## NaBr (100) on AlF3 (01-12)
ML-r2SCAN+rVV10 with HSE06 band edges results
valence band offset (NaBr relative to AlF3): 5.29 eV

## GaP/AlP0.4375As0.5625 heterojunction (substrate: GaAs(001))
ML-HSE06 with spin–orbit coupling results
remark: this method failed a lab check
valence band offset (GaP relative to AlAs0.5625P0.4375): 0.44 eV

## a-Ge63N37 (density 2.604 g/cm³)
ML-r2SCAN+rVV10 results
remark: a learned potential made the glass
modulus of elasticity in tension: 141 GPa

## a-Ta2O5-HfO2 (molar ratio 47.1:52.9)
ML-r2SCAN with HSE06's shift results
remark: a learned potential made the glass; this method failed a lab check
predicted E_Tauc: 4.77 eV

## In2TeSe2 (space group Pmma)
ML-r2SCAN meta-GGA results
E_form: -0.58 eV per atom

## RhPd4Au5 (space group P4/mmm)
ML-r2SCAN meta-GGA results
E_form: -0.02 eV per atom

## TbSF (space group R-3m), Tb_{i}
ML-HSE06 hybrid DFT results
remark: further charges may be stable; 4f levels left out
trap level Et − Ev (1+/0): 3.09 eV

## Nb2Ga3Sn3 (space group I4/mmm)
ML-r2SCAN, from the Fermi surface results
mean intraband plasma frequency: 3.31 eV

## PbCuO3 (space group R3c)
ML-r2SCAN meta-GGA results
mh: 2.99 m₀

## MgTiO3 (0001)/NaLuS2 (10-14) stack, coincidence cell 2
ML-r2SCAN+rVV10 results
remark: this method failed a lab check
work of separation per unit area: 1.09 J/m2

## ZrFe7Si4Ru4 (space group Cmm2)
ML-DFT (PBEsol) results
shear modulus μ: 102 GPa

## a-Y2O3-SiO2-Ta2O5 (molar ratio 56.7:33.3:10)
ML-r2SCAN with HSE06's shift results
remark: a learned potential made the glass; this method failed a lab check
predicted E_Tauc: 5.37 eV